{"compound": "a-Zr20.7Y17.6O49.3N12.3", "method": "ML-r2SCAN+rVV10", "remark": "a learned potential made the glass", "tensile modulus [GPa]": 127}
{"compound": "amorphous Al55Si36Hf9 oxide", "method": "ML-r2SCAN+rVV10", "remark": "a learned potential made the glass", "tensile modulus [GPa]": 111}